Surrogate-model predictions

When I4/mmm Hf3Te2(001) on P63/mmc Ti(0001) is calculated with ML-predicted r2SCAN+rVV10, the work of interfacial separation is 2.07 J m⁻².